Estimates from a network trained on simulations for known or invented materials (not simulated directly)

We ran ML-r2SCAN on the (10-14) surface of LiGaGeSi4As2 [R3m] (from the bulk band edges) and found that its VBM depth below vacuum is 4.71 eV.
When the (0001) surface of YIn(GdO3)2 [R-3] (from the bulk band edges) is calculated with ML-r2SCAN, the VBM depth below vacuum is 5.27 eV.
We ran ML-r2SCAN on the (001) surface of BaZr2O5 [Pnma] (from the bulk band edges) and found that its VBM depth below vacuum is 6.28 eV.
When the (100) surface of Mg2ZnSnO4 [I-4] (from the bulk band edges) is calculated with ML-HSE06, the VBM depth below vacuum is 5.45 eV.
When the (1 0 0) surface of BaAgSeF [P4/nmm] (from the bulk band edges) is calculated with ML-r2SCAN, the VBM depth below vacuum is 4.13 eV.
We ran ML-HSE06 on the (11-20) surface of Na6CoTe4 [P63mc] (from the bulk band edges) and found that its VBM depth below vacuum is 4.21 eV.
We ran ML-r2SCAN on the (1 0 0) surface of PtBC4N4 [P-43m] (from the bulk band edges) and found that its VBM depth below vacuum is 7.78 eV.
When the (103) surface of GeP2 [P43212] (from the bulk band edges) is calculated with ML-HSE06, the VBM depth below vacuum is 5.81 eV.
When the (1 1 2) surface of SrB2(P2O7)2 [P-1] (from the bulk band edges) is calculated with ML-HSE06, the VBM depth below vacuum is 10.08 eV.
We ran ML-HSE06 on the (1 1 0) surface of ordered In0.25Al0.75Sb [P-43m] (from the bulk band edges) and found that its VBM depth below vacuum is 5.12 eV.
We ran ML-HSE06 on the (1 0 0) surface of LuWN3 [Ama2] (from the bulk band edges) and found that its VBM depth below vacuum is 5.51 eV.
When the (10-11) surface of Ba3GaAlO6 [R-3c] (from the bulk band edges) is calculated with ML-r2SCAN, the VBM depth below vacuum is 4.11 eV.
When the (0 0 1) surface of Cs2SiSe3 [C2/m] (from the bulk band edges) is calculated with ML-HSE06, the VBM depth below vacuum is 4.75 eV.
When the (11-20) surface of Mg2In2O5 [R3m] (from the bulk band edges) is calculated with ML-HSE06, the VBM depth below vacuum is 6.55 eV.
We ran ML-HSE06 on the (0 1 0) surface of TiF4 [C2/c] (from the bulk band edges) and found that its VBM depth below vacuum is 12.06 eV.
When the (10-14) surface of KPmSe2 [R-3m] (from the bulk band edges) is calculated with ML-HSE06 (remark: 4f levels left out), the VBM depth below vacuum is 5.22 eV.
We ran ML-HSE06 on the (0 1 0) surface of Sr2InSbO6 [P21/c] (from the bulk band edges) and found that its VBM depth below vacuum is 7.55 eV.
When the (0 1 0) surface of OsP2 [Pnnm] (from the bulk band edges) is calculated with ML-r2SCAN, the VBM depth below vacuum is 5.91 eV.
When the (1 0 0) surface of KAl(NH2)4 [P4/n] (from the bulk band edges) is calculated with ML-HSE06, the VBM depth below vacuum is 4.87 eV.
We ran ML-HSE06 on the (01-12) surface of FeInO3 [R-3] (from the bulk band edges) and found that its VBM depth below vacuum is 6.72 eV.
We ran ML-r2SCAN on the (1 0 0) surface of Tm2ZnS4 [Pnma] (from the bulk band edges) (remark: 4f levels left out) and found that its VBM depth below vacuum is 6.85 eV.
We ran ML-r2SCAN+rVV10 on the (1 0 0) surface of ordered Zn0.5Cd0.5Te [Pmn21] (from the bulk band edges) and found that its VBM depth below vacuum is 5.38 eV.
When the (02-21) surface of Fe6Ni2Ag4IBr3O24 [R3] (from the bulk band edges) is calculated with ML-r2SCAN+U, the VBM depth below vacuum is 6.14 eV.
We ran ML-r2SCAN on the (101) surface of La4LuBiV6O24 [C2] (from the bulk band edges) and found that its VBM depth below vacuum is 7.23 eV.